Surrogate-model predictions (not calculations)

ML-r2SCAN+rVV10 run on rutile IrO2(100) on tetragonal LaCuOSe(100) (remark: this method failed a lab check) finished: W_sep = 1.59 J/m2
ML-r2SCAN+rVV10 run on tetragonal Ca4Sb2O(001) on chalcopyrite AgAlTe2(101) (remark: this method failed a lab check) finished: W_sep = 0.52 J/m2
ML-r2SCAN+rVV10 run on orthorhombic SrN6(113) on orthorhombic CaTi2O4(001) (remark: this method failed a lab check) finished: W_sep = 1.29 J/m2
ML-r2SCAN+rVV10 run on bcc Ta(110) on cubic BaSnO3(110), fit 2 (remark: this method failed a lab check) finished: W_sep = 3.49 J/m2
ML-r2SCAN+rVV10 run on cubic Ir(100) on cubic CaTe(100) (remark: this method failed a lab check) finished: W_sep = 1.97 J/m2
ML-r2SCAN+rVV10 run on cubic TiW(110) [bcc (110)] on monoclinic Sc2Si2O7(110) (remark: this method failed a lab check) finished: W_sep = 1.75 J/m2
ML-r2SCAN+rVV10 run on hexagonal WSe2(0001) on monoclinic Ga4GeO8(001) (remark: this method failed a lab check) finished: W_sep = 0.31 J/m2
ML-r2SCAN+rVV10 run on fcc Ag(100) on chalcopyrite AgInTe2(110) (remark: this method failed a lab check) finished: W_sep = 1.04 J/m2
ML-r2SCAN+rVV10 run on cubic Sc4C3(110) on spinel MgSc2S4(110) (remark: this method failed a lab check) finished: W_sep = 1.93 J/m2
ML-r2SCAN+rVV10 run on orthorhombic Pd2B(010) on RuGe2(101) [Pnnm] (remark: this method failed a lab check) finished: W_sep = 2.57 J/m2
ML-r2SCAN+rVV10 run on fcc Ag(111) on hexagonal SrAs(10-10) (remark: this method failed a lab check) finished: W_sep = 1.34 J/m2
ML-r2SCAN+rVV10 run on monoclinic Al2O3(100) on cubic MnSe(100) (remark: this method failed a lab check) finished: W_sep = 0.61 J/m2